Estimated by a model fitted to DFT

hexagonal tungsten carbide (10-10) on a cubic lanthanum monosulfide (100) substrate by estimated r2SCAN+rVV10 => work of separation per unit area 2.58 J/m^2